Surrogate-model predictions

V$_{3}$Ge(100) on a Cu(100) substrate by surrogate r²SCAN+rVV10 -> work of separation per unit area 3.19 J m⁻²
ZrC(100) on a GdTaO$_{4}$(11-1) substrate by surrogate r²SCAN+rVV10 (remark: this method failed a lab check: work of separation) -> work of separation per unit area 1.27 J m⁻²
NiAl(110) deposited on Al-terminated Ti$_{2}$AlN(0001) by surrogate r²SCAN+rVV10 (remark: this method has passed no lab check, and failed one on pairs that react) -> interface separation energy 2.98 J m⁻²
Fm-3m CeO2(111) on P63/mmc BN(0001) by surrogate r²SCAN+rVV10 -> work of separation per unit area 0.37 J m⁻²